Estimates from a network trained on simulations for materials that may not exist.

ML-r2SCAN+rVV10 with HSE06 band edges run on tetragonal Ba2OTe (001) grown on rhombohedral TlBiS2 (0001) finished: valence band offset of Ba2OTe with respect to TlBiS2 = -0.45 eV
ML-r2SCAN+rVV10 with HSE06 band edges run on tetragonal Ba2SnO4 (001) grown on hexagonal WSe2 (0001), fit 2 finished: valence band offset of Ba2SnO4 with respect to WSe2 = -0.27 eV
ML-r2SCAN+rVV10 with HSE06 band edges run on orthorhombic GeSe (001) grown on monoclinic Bi2In4S9 (100) finished: valence band offset of GeSe with respect to Bi2In4S9 = 2.02 eV
ML-r2SCAN+rVV10 with HSE06 band edges run on I-42d AgInTe2(110) on Fm-3m NiO(100) finished: valence band offset of AgInTe2 with respect to NiO = 0.88 eV
ML-r2SCAN+rVV10 with HSE06 band edges run on orthorhombic YBO3 (100) grown on hexagonal BeO (11-20) finished: valence band offset of YBO3 with respect to BeO = 0.31 eV
ML-r2SCAN+rVV10 with HSE06 band edges run on chalcopyrite MgGeAs2 (100) grown on cubic CsCl (100), fit 3 finished: valence band offset of MgGeAs2 with respect to CsCl = 3.38 eV
ML-r2SCAN+rVV10 with HSE06 band edges run on tetragonal Bi2O2Te (112) grown on cubic LaN (100), fit 2 finished: valence band offset of Bi2O2Te with respect to LaN = 0.18 eV
ML-r2SCAN+rVV10 with HSE06 band edges run on F-43m CdSe(110) on P42/mnm SnO2(110), fit 2 finished: valence band offset of CdSe with respect to SnO2 = 2.12 eV
ML-r2SCAN+rVV10 with HSE06 band edges run on fluorite CaF2 (111) grown on trigonal GeO2 (10-11) finished: valence band offset of CaF2 with respect to GeO2 = -0.78 eV
ML-r2SCAN+rVV10 with HSE06 band edges run on P-3m1 SnS2(0001) on I222 Ag2BaSnS4(100) finished: valence band offset of SnS2 with respect to Ag2BaSnS4 = -1.88 eV
ML-r2SCAN+rVV10 with HSE06 band edges run on cubic SnTe (100) grown on cubic Dy2O3 (110) (remark: 4f levels left out) finished: valence band offset of SnTe with respect to Dy2O3 = 3.54 eV
ML-r2SCAN+rVV10 with HSE06 band edges run on cubic CsF (100) grown on cubic Dy2O3 (110) (remark: 4f levels left out) finished: valence band offset of CsF with respect to Dy2O3 = -2.42 eV
ML-r2SCAN+rVV10 with HSE06 band edges run on zircon-type ZrSiO4 (100) grown on rhombohedral NaHF2 (11-20) finished: valence band offset of ZrSiO4 with respect to NaHF2 = 2.29 eV
ML-r2SCAN+rVV10 with HSE06 band edges run on I-42d SiO2(110) on R-3 ScCl3(0001) finished: valence band offset of SiO2 with respect to ScCl3 = -1.02 eV
ML-r2SCAN+rVV10 with HSE06 band edges run on hexagonal MoS2 (0001) grown on cubic NaCl (110), fit 3 finished: valence band offset of MoS2 with respect to NaCl = 1.96 eV
ML-r2SCAN+rVV10 with HSE06 band edges run on β-K2SO4 (001) grown on cubic BaSnO3 (100) finished: valence band offset of K2SO4 with respect to BaSnO3 = -1.21 eV
ML-r2SCAN+rVV10 with HSE06 band edges run on cubic SiGe (110) grown on orthorhombic Sr2SnS4 (010), fit 2 finished: valence band offset of SiGe with respect to Sr2SnS4 = 2.14 eV
ML-r2SCAN+rVV10 with HSE06 band edges run on rhombohedral Bi2Se3 (0001) grown on tetragonal MgF2 (101) finished: valence band offset of Bi2Se3 with respect to MgF2 = 4.60 eV
ML-r2SCAN+rVV10 with HSE06 band edges run on rhombohedral InSe (0001) grown on CaSeO4 (100) (Cmcm) finished: valence band offset of InSe with respect to CaSeO4 = 3.43 eV
ML-r2SCAN+rVV10 with HSE06 band edges run on P-4m2 AlInAs2(100) [zincblende (110)] on Pca21 PtGeSe(010) finished: valence band offset of AlInAs2 with respect to PtGeSe = 0.02 eV
ML-r2SCAN+rVV10 with HSE06 band edges run on rhombohedral Ba3W2O9 (01-12) grown on cubic Rb2O (110) finished: valence band offset of Ba3W2O9 with respect to Rb2O = -3.03 eV
ML-r2SCAN+rVV10 with HSE06 band edges run on I4/m XeIF7(001) on R-3m Ba2AsCl(10-14) finished: valence band offset of XeIF7 with respect to Ba2AsCl = -2.92 eV
ML-r2SCAN+rVV10 with HSE06 band edges run on monoclinic Cu2SnS3 (010) grown on monoclinic TaON (11-1) finished: valence band offset of Cu2SnS3 with respect to TaON = 1.79 eV
ML-r2SCAN+rVV10 with HSE06 band edges run on tetragonal Ca4As2O (101) grown on tetragonal BaTiO3 (100) finished: valence band offset of Ca4As2O with respect to BaTiO3 = 3.00 eV
ML-r2SCAN+rVV10 with HSE06 band edges run on orthorhombic LaYO3 (110) grown on cubic SrTiO3 (100) finished: valence band offset of LaYO3 with respect to SrTiO3 = -0.02 eV
ML-r2SCAN+rVV10 with HSE06 band edges run on F-43m BP(111)B on Fm-3m PbS(110) finished: valence band offset of BP with respect to PbS = -0.11 eV
ML-r2SCAN+rVV10 with HSE06 band edges run on rhombohedral NaRhO2 (0001) grown on orthorhombic BaPdS2 (010) finished: valence band offset of NaRhO2 with respect to BaPdS2 = -0.39 eV
ML-r2SCAN+rVV10 with HSE06 band edges run on orthorhombic Bi2GeO5 (100) grown on palmierite-type Ba3V2O8 (0001) finished: valence band offset of Bi2GeO5 with respect to Ba3V2O8 = -0.18 eV
ML-r2SCAN+rVV10 with HSE06 band edges run on orthorhombic CsCuO (100) grown on rhombohedral CdCl2 (0001) finished: valence band offset of CsCuO with respect to CdCl2 = 4.47 eV
ML-r2SCAN+rVV10 with HSE06 band edges run on tetragonal CuAlSe2 (110) grown on cubic ScNiBi (110) finished: valence band offset of CuAlSe2 with respect to ScNiBi = -1.37 eV
ML-r2SCAN+rVV10 with HSE06 band edges run on trigonal CaCd2P2 (0001) grown on monoclinic HfZrO4 (001) [ferroelectric hafnia (100)] finished: valence band offset of CaCd2P2 with respect to HfZrO4 = 4.17 eV
ML-r2SCAN+rVV10 with HSE06 band edges run on trigonal MgO2H2 (0001) grown on trigonal CaSb2O6 (10-11) finished: valence band offset of MgO2H2 with respect to CaSb2O6 = 1.78 eV